Predictions of a model fitted to DFT for known or invented materials (not first-principles results).

Calculations on TiN(001) on HfO2(−111) (baddeleyite structure) with ML-r²SCAN+rVV10 (remark: this method failed a lab check) yield an interfacial work of separation of 1.3 J/m2.
With ML-r2SCAN, we obtain for the VNi2B4 (0 0 1) surface (Immm) an electron work function of 5.1 eV.